Output of a DFT surrogate for real and hypothetical materials (not simulated directly).

Calculations on a Zr-for-La substitution in orthorhombic Be1 La2 O5 Zn1 (Cmc21, no. 36) (under the most favorable growth conditions for the defect) with ML-r2SCAN+rVV10 with HSE06 band edges (remark: further charges may be stable) yield a defect formation energy E^f for a mid-gap Fermi level of 1.1 eV.
With ML-r2SCAN+rVV10 with HSE06 band edges, we obtain for the ScAl3N4(010) [Cm] [wurtzite (11-20)]/BaMg2Bi2(0001) [P-3m1] heterojunction, fit 2 a valence band offset ΔEv (positive if lower in BaMg2Bi2) of -2.8 eV.
Calculations on H in an interstitial position in tetragonal cadmium germanium arsenide (CdGeAs2) (I-42d, no. 122) with an ML model of the study of a defect (r2SCAN, against HSE06's band edges) (remark: further charges may be stable) yield a mid-gap defect formation energy in the most favourable chemical-potential limit of 1.3 eV.
Calculations on silicon-sulfur glass (61 at.% Si and 39 at.% S) with ML-r2SCAN+rVV10 (remark: a learned potential made the glass) yield a Young's modulus of 45 GPa.
Calculations on Re(0001)/BeO(10−10) with ML-r2SCAN+rVV10 (remark: this method failed a lab check) yield a work of separation (WoS) of 0.9 J m-2.
With ML-r2SCAN+rVV10 with HSE06 band edges, we obtain for Au(111)/YPO4(100) an electron injection barrier of 4.3 eV.
With ML-r2SCAN+rVV10, we obtain for Co(0001)/BaO-ended BaTiO3(001) (remark: this method failed a lab check) a work of separation (WoS) of 0.8 J m-2.
Calculations on amorphous Al55Ag16Se15Te14 with ML-r2SCAN+rVV10 (remark: a learned potential made the glass) yield a Young's modulus of 62 GPa.